Machine-learning estimates, not calculations

Q: What does ML-predicted HSE06 hybrid DFT give for a defect pair of carbon-site bismuth and carbon-site fluorine in 4H-SiC?
A: The pairing energy for (Bi_C-F_C)•• formed from Bi_C• + F_C• (positive = bound) is 1.19 eV.

Q: What does ML-predicted HSE06 hybrid DFT give for a defect pair of interstitial lithium and interstitial nitrogen in m-HfO₂?
A: The pairing energy for neutral pair from neutral constituents (positive = bound) is 3.49 eV.